{"formula": "Bi(0001)/X2 oxyorthosilicate-type Y2SiO5(−111) interface", "xc": "ML-r2SCAN+rVV10 with HSE06 band edges", "barrier height ΦBn [eV]": 3.33}
{"formula": "Al3Ga2Ag8", "sg": "C2/m, no. 12", "case": "aluminum vacancy hopping, path: the easiest", "xc": "ML-r2SCAN on a learned potential's paths", "migration energy [eV]": 0.71}
{"formula": "Ga6Mg6AcBa2", "sg": "I4/mmm, no. 139", "xc": "ML-DFT (r2SCAN)", "bare plasma frequency ωpl [eV]": 3.28}
{"formula": "ScCuBaS3", "sg": "Cmcm, no. 63", "case": "magnesium at the scandium position (Mg_{Sc})", "xc": "ML-hybrid DFT (HSE06)", "remark": "further charges may be stable", "transition level ε(0/-) measured from the VBM [eV]": 0.01}
{"formula": "Si channel with an a-Be2In2O5 dielectric", "xc": "ML-r2SCAN with hybrid band edges", "remark": "a learned potential made the glass; this method failed a lab check", "conduction band offset (insulator minus the semiconductor) [eV]": -0.51}
{"formula": "6H SiC(10-10)/orthorhombic HfGeTe4(010)", "xc": "ML-r2SCAN+rVV10 with HSE06 band edges", "valence band lineup (film measured from the substrate) [eV]": -1.45}
{"formula": "Sb(01-12)/1L-GeS", "xc": "ML-r2SCAN+rVV10", "unrelaxed W_sep [J/m2]": 0.40}
{"formula": "Ca2ScBi3Te2O14", "sg": "Ia-3", "xc": "ML-HSE06, on the structure from r2SCAN+U", "ion-clamped dielectric constant": 4.40}
{"formula": "fcc Cu", "case": "single scandium impurity atom", "xc": "ML-DFT (r2SCAN)", "ΔH_sol (elemental solute reference) [eV]": 0.03}
{"formula": "rhombohedral InSe(0001) with an antifluorite Be2C(111) overlayer", "xc": "ML-r2SCAN+rVV10", "remark": "this method failed a lab check", "work of separation W_sep [J/m2]": 0.36}
{"formula": "amorphous Ge20La4Se76", "xc": "ML-r2SCAN+rVV10", "remark": "a learned potential made the glass", "formation energy relative to the pure elements [eV per atom]": -0.20}
{"formula": "V2Ti4MgO12", "sg": "P1, no. 1", "xc": "ML-r2SCAN+U", "E_form [eV per atom]": -3.05}
{"formula": "ZrOs contact to diamond(111)", "xc": "ML-r2SCAN with HSE06 band edges", "remark": "this method failed a lab check", "barrier height ΦBn [eV]": 4.17}
{"formula": "β-Nb2NiO6", "xc": "ML-r2SCAN+U", "remark": "without LO-TO splitting", "maximum zone-center phonon frequency (no LO-TO splitting) [1/cm]": 874}
{"formula": "AlAs0.75P0.25/In0.625Al0.375As0.1875P0.8125 heterostructure on GaAs(001)", "xc": "ML-HSE06 + SOC", "remark": "this method failed a lab check", "valence band lineup (first layer measured from the second layer) [eV]": -0.16}
{"formula": "CdNiO4", "sg": "C2/m, no. 12", "xc": "ML-r2SCAN+U", "E_form [eV per atom]": -0.66}